Estimates from a network trained on simulations for possibly hypothetical materials (not simulated directly)

Q: What does ML-PBE0 give for cubic BaRaAs4O12 (space group P2_13)?
A: The electronic permittivity is 2.74.

Q: What does ML-r2SCAN give for Pd2B on BeTe(001)?
A: The interface energy is 0.75 J/m².

Q: What does ML-r2SCAN+rVV10 give for Ge0.77Sn0.23Ox glass (remark: a learned potential made the glass)?
A: The density is 4.33 g/cm³.

Task: estimate the ML-r2SCAN+rVV10 result for Li3VO4·8H2O (space group P1).
Answer: mean electron effective mass 23.1 m_e